Learned estimates of DFT results for possibly hypothetical materials

According to ML-r²SCAN, W2AuIr (Pmm2) has an estimated E_gap of 0.00 eV.

At the ML-r²SCAN level, Rh9NiGa8Ba14 (P2_1/c) shows an estimated E_gap of 0.00 eV.